Estimates from a network trained on simulations for possibly hypothetical materials (not first-principles results).

Within ML-r2SCAN meta-GGA, the Ni/ZnO (000-1) interface is found to have an interface energy of 1.8 J/m².